Machine-learning estimates, not calculations

## YSe(100)/PrN(100) interface
ML-r2SCAN+rVV10 results
remark: this method failed a lab check: work of separation
work of separation per unit area: 0.75 J/m²

## Zn(10-10)/YSF(0001) interface
ML-r2SCAN+rVV10 results
remark: this method failed a lab check: work of separation
work of separation per unit area: 0.39 J/m²

## Ni3Se2(10-11)/Ta(110) interface
ML-r2SCAN+rVV10 results
work of separation per unit area: 3.35 J/m²

## NiSi2(111)/LaNi2(111) interface
ML-r2SCAN+rVV10 results
work of separation per unit area: 2.9 J/m²

## rhombohedral BaTiO3(11-20)/NaBr(100) interface
ML-r2SCAN+rVV10 results
work of separation per unit area: 0.42 J/m²

## hexagonal Co(0001)/AcOCl(001) interface
ML-r2SCAN+rVV10 results
remark: this method failed a lab check: work of separation
work of separation per unit area: 0.58 J/m²

## Al(001) on a Sn-ended SrSnO3(010) (orthorhombic perovskite type) substrate
ML-r2SCAN+rVV10 results
remark: this method failed a lab check: a work of adhesion's change between two substrates
interface separation energy: 2.3 J/m²

## Sn(110)/PdP2O6(010) interface
ML-r2SCAN+rVV10 results
remark: this method failed a lab check: work of separation
work of separation per unit area: 0.68 J/m²

## P63/mmc Nb2AlC(0001) on Fm-3m ScSe(100)
ML-r2SCAN+rVV10 results
work of separation per unit area: 2.4 J/m²

## P21/m TaS3(10-1) on F-43m BeSe(110)
ML-r2SCAN+rVV10 results
remark: this method failed a lab check: work of separation
work of separation per unit area: 0.18 J/m²

## Y(0001) on an AlF3(11−20) (rhombohedral trifluoride type) substrate
ML-r2SCAN+rVV10 results
remark: this method failed a lab check: a work of adhesion's change between two substrates
interface separation energy: 1.09 J/m²

## Al(001) on a N-ended Ti3AlN(001) (antiperovskite type) substrate
ML-r2SCAN+rVV10 results
remark: this method has passed no lab check, and failed one on pairs that react
interface separation energy: 2.32 J/m²

## V(100)/Cu(110) interface
ML-r2SCAN+rVV10 results
work of separation per unit area: 3.53 J/m²

## Zn(10-10)/CoSi(111) interface
ML-r2SCAN+rVV10 results
work of separation per unit area: 2.84 J/m²

## LaRh2(110)/Mo(110) interface
ML-r2SCAN+rVV10 results
work of separation per unit area: 4.19 J/m²

## Rh(111)/BaCu2S2(101) interface
ML-r2SCAN+rVV10 results
remark: this method failed a lab check: work of separation
work of separation per unit area: 2.1 J/m²